Values estimated by a neural network.

Mg<sub>7</sub>Si<sub>2</sub>Bi<sub>2</sub> (P-4m2), temperature: 300 by ML-r2SCAN -> Tr(κ<sub>L</sub>)/3 of the isotopically pure material at 300 K (BTE, r2SCAN functional) 1.5 W/m·K
AgHgGaS<sub>3</sub> (Cm) by ML-r2SCAN+rVV10 -> Tr(κ<sub>L</sub>)/3 of the isotopically pure material at 300 K (BTE, r2SCAN functional) 0.6 W/m·K
beta-NaFeO2-type LiInSe<sub>2</sub>, for T = 300 K by ML-r2SCAN+rVV10 -> monoisotopic lattice thermal conductivity 5 W/m·K
SrLa<sub>2</sub>ZrO<sub>6</sub> (R3), for T = 300 K by ML-r2SCAN -> monoisotopic lattice thermal conductivity 5 W/m·K
BaGaSnH (P3m1), at 300 K by ML-r2SCAN -> monoisotopic lattice thermal conductivity 7 W/m·K
CsHoMnSe₃ (Cmcm), at T = 300 K by ML-r2SCAN+rVV10 -> monoisotopic lattice thermal conductivity 1.6 W/m·K
glaserite-type K<sub>3</sub>TmV<sub>2</sub>O<sub>8</sub>, temperature: 300 by ML-r2SCAN -> Tr(κ<sub>L</sub>)/3 of the isotopically pure material at 300 K (BTE, r2SCAN functional) 1.0 W/m·K
cubic K<sub>2</sub>MnF<sub>6</sub>, for T = 300 K by ML-r2SCAN+U -> monoisotopic lattice thermal conductivity 1.1 W/m·K
Ag<sub>2</sub>ZnGeTe<sub>4</sub> (I-4) by ML-r2SCAN+rVV10 -> Tr(κ<sub>L</sub>)/3 of the isotopically pure material at 300 K (BTE, r2SCAN functional) 1.2 W/m·K
NiMnP<sub>4</sub>O<sub>12</sub> (C2/c), for T = 300 K by ML-r2SCAN+U -> monoisotopic lattice thermal conductivity 1.4 W/m·K
CaSnGeO<sub>5</sub> (C2/c) by ML-r2SCAN -> Tr(κ<sub>L</sub>)/3 of the isotopically pure material at 300 K (BTE, r2SCAN functional) 2.6 W/m·K
Ba2Zr7O16 (R-3), temperature: 300 by ML-r2SCAN -> Tr(κ<sub>L</sub>)/3 of the isotopically pure material at 300 K (BTE, r2SCAN functional) 5 W/m·K
Cd3SeS2 (Cmc21), temperature: 300 by ML-r2SCAN+rVV10 -> Tr(κ<sub>L</sub>)/3 of the isotopically pure material at 300 K (BTE, r2SCAN functional) 6 W/m·K
Ca<sub>2</sub>Zn<sub>2</sub>As<sub>3</sub> (C2/m), for T = 300 K by ML-r2SCAN -> monoisotopic lattice thermal conductivity 2.4 W/m·K
Ca<sub>2</sub>GaMoO<sub>6</sub> (P2<sub>1</sub>/c), for T = 300 K by ML-r2SCAN+U -> monoisotopic lattice thermal conductivity 6 W/m·K
LiSr<sub>3</sub>OsO<sub>6</sub> (C2) by ML-r2SCAN -> Tr(κ<sub>L</sub>)/3 of the isotopically pure material at 300 K (BTE, r2SCAN functional) 2.5 W/m·K
Sr<sub>2</sub>Ag(MnO<sub>3</sub>)<sub>2</sub> (C2/m), for T = 300 K by ML-r2SCAN -> monoisotopic lattice thermal conductivity 3 W/m·K
MgMn<sub>3</sub>O(PO<sub>4</sub>)<sub>3</sub> (P2<sub>1</sub>/m), for T = 300 K by ML-r2SCAN+U -> monoisotopic lattice thermal conductivity 3.2 W/m·K
TiCl<sub>3</sub> (C2/c), for T = 300 K by ML-r2SCAN+U+rVV10 -> monoisotopic lattice thermal conductivity 3.1 W/m·K
BeHg<sub>2</sub>Se<sub>3</sub> (Cmc2<sub>1</sub>), for T = 300 K by ML-r2SCAN -> monoisotopic lattice thermal conductivity 0.7 W/m·K
YAgTeO2F4 (Cmce), at 300 K by ML-r2SCAN+rVV10 -> monoisotopic lattice thermal conductivity 1.5 W/m·K
Y2Ag2Se3Te (Cm), at 300 K by ML-r2SCAN -> monoisotopic lattice thermal conductivity 1.1 W/m·K
Ca<sub>2</sub>PdF<sub>6</sub> (Cmce), for T = 300 K by ML-r2SCAN -> monoisotopic lattice thermal conductivity 4 W/m·K
ZnCdS2 (Pmn21), at 300 K by ML-r2SCAN+rVV10 -> monoisotopic lattice thermal conductivity 10 W/m·K
ordered Ba<sub>0.75</sub>Ca<sub>0.25</sub>Se (Cmmm), for T = 300 K by ML-r2SCAN+rVV10 -> monoisotopic lattice thermal conductivity 4 W/m·K
SrAgTiTaO6 (R3), at 300 K by ML-r2SCAN -> monoisotopic lattice thermal conductivity 2.8 W/m·K
CoSbP (P2<sub>1</sub>/c), for T = 300 K by ML-r2SCAN -> monoisotopic lattice thermal conductivity 23 W/m·K
Sr<sub>2</sub>AlH<sub>7</sub> (C2/c) by ML-r2SCAN -> Tr(κ<sub>L</sub>)/3 of the isotopically pure material at 300 K (BTE, r2SCAN functional) 4 W/m·K
TiP<sub>4</sub>O<sub>12</sub> (Pbcn), for T = 300 K by ML-r2SCAN -> monoisotopic lattice thermal conductivity 2.0 W/m·K
Sr<sub>2</sub>CuLuO<sub>5</sub> (Ima2), for T = 300 K by ML-r2SCAN -> monoisotopic lattice thermal conductivity 2.7 W/m·K
Y3O2(MnO3)2Cl (Pnma), at 300 K by ML-r2SCAN -> monoisotopic lattice thermal conductivity 4 W/m·K
Ba2NdMoO6 (R-3), at 300 K by ML-r2SCAN+U -> monoisotopic lattice thermal conductivity 1.5 W/m·K